A fitted model's guesses

Calculations on the HfOs/BP (110) contact with ML-r2SCAN meta-GGA yield an interface energy per unit area of 1.4 J/m2.